Compound & Symmetry & System & Method & Surface energy [J/m2] \\
\hline
Bi3S5 & C2/m, no. 12 & (0 1 0) surface & ML-r²SCAN & 0.34 \\
BaAl3 & Cmcm, no. 63 & (1 1 3) surface & ML-r²SCAN & 0.77 \\